Predictions of a model fitted to DFT for possibly hypothetical materials (not calculations):

| crystal | space group | system | functional | result |
|---|---|---|---|---|
| Td-WTe2/monolayer MoS2 contact | - | - | ML-r2SCAN+rVV10 | work per unit area to rigidly separate the interface 0.27 J m⁻² |
| Au3Zn | P4/mmm | - | ML-DFT (r2SCAN) | shear modulus 20.4 GPa |
| Ba3MgO9Ru2 | P-3m1 | v_Ru (q = 0), Ru-rich | ML-DFT (r2SCAN) | ΔEf 7.61 eV |
| ZrH contact to InP (001) | - | - | ML-DFT (r2SCAN) | interface energy E_int -0.93 J m⁻² |